Predictions of a model fitted to DFT for possibly hypothetical materials (not calculations):

Formula; Symmetry; System; Functional; Remark; Result
As2Te3(0001) surface; P3_1, #144; from the bulk band edges; ML-r2SCAN+rVV10; -; ionisation energy 4.88 eV
C17H17N3OS; P-1, #2; -; ML-r2SCAN and r2SCAN+rVV10; -; static k value 4.07
Ni3BiN(112) surface; P4/nmm, #129; -; ML-RPBE; -; Ead of S using RPBE -1.03 eV
CrMn3; Cm, #8; -; ML-DFT (r2SCAN); -; formation enthalpy 0.07 eV/atom
KAcNb2O7; P4/mmm, #123; -; ML-DFT (r2SCAN); -; electron effective mass 0.49 m_0
AgInSe2; Pna2_1, #33; -; ML-r2SCAN+rVV10; -; bulk modulus B0 53 GPa
Ta2CdC(10-12) surface; P6_3/mmc, #194; -; ML-r2SCAN+rVV10; -; workfunction 3.95 eV
Cu(111)/Y2SiO5(−111) (X2 oxyorthosilicate type) interface; -; -; ML-r2SCAN+rVV10 with HSE06 band edges; -; Schottky barrier Φn 3.05 eV
Sr3Ge4Si2; C2/m; (001) surface; ML-DFT (r2SCAN); -; surface energy 0.59 J m⁻²
Zr2Ti2SOF10; P3_221, #154; -; ML-r2SCAN+U; -; electron effective mass 8.8 m_0
Sr4Ca2Ir3N4O2; R-3m, #166; -; ML-DFT (r2SCAN); -; plasma frequency 3.17 eV
LiTaW3C14; Pm; (101) surface; ML-DFT (PBEsol); -; workfunction 4.72 eV
amorphous B2O3-SiO2-Li2O (26.1 mol% B2O3 and 23.1 mol% Li2O, balance SiO2); -; -; ML-r2SCAN+rVV10; a learned potential made the glass; E-modulus 54 GPa
Hf; P63/mmc; dilute Zn solute; ML-DFT (r2SCAN); -; solution energy relative to the elemental solute 0.03 eV
Al(OH)2I·2H2O; C2/c, #15; -; ML-hybrid DFT (HSE06); -; estimated band gap 5.54 eV
SiC; F-43m, #216; niobium on the silicon site, in the growth that favours it most; ML-r2SCAN with HSE06 band edges; further charges may be stable; formation energy ΔEf with the Fermi level at the center of the bandgap 2.98 eV
Ti3Sb/Si(111) stack, with Be segregated at the interface; -; -; ML-r2SCAN with HSE06 band edges; this method failed a lab check; Schottky barrier Φn 0.33 eV
tetragonal NdOBr(001)/cubic GaAs(110); -; -; ML-r2SCAN+rVV10; this method failed a lab check; work of separation 0.20 J m⁻²
TiN(001)/PbWO4(101) (scheelite type) interface; -; -; ML-r2SCAN+rVV10; this method failed a lab check; work of separation 0.71 J m⁻²
I41md NbAs(101) on R-3m Sb2Te2Se(0001); -; -; ML-r2SCAN+rVV10; this method failed a lab check; work of separation 0.96 J m⁻²
In4Sn3O12; P1, #1; nitrogen on the oxygen site, in the growth that favours it most; ML-r2SCAN with HSE06 band edges; further charges may be stable; formation energy ΔEf with the Fermi level at the center of the bandgap 2.67 eV
antifluorite Li2O(111)/M'-GdTaO4(010) stack, fit 2; -; -; ML-r2SCAN+rVV10 with HSE06 band edges; 4f levels left out; hole barrier from the film into the substrate 2.56 eV
Li3NO4; P1, #1; -; ML-hybrid DFT (HSE06); -; optical dielectric constant 2.29
Ti2Ga3 on Cd2SeTe(001); -; -; ML-DFT (r2SCAN); -; interface energy E_int 0.56 J m⁻²